Surrogate-model predictions

With ML-predicted HSE06, we obtain for the Te_Si-Li_i pair in 4H-SiC (P63mc) (remark: shallow levels aren't counted) a ε(+1/0) referenced to the valence band edge of 3 eV. With surrogate HSE06, we obtain for a complex of Ti on the La sublattice and Hf on the La sublattice at nearest-neighbour separation in hexagonal La2O3 a fixed-charge binding energy (q = -1) of 0.35 eV.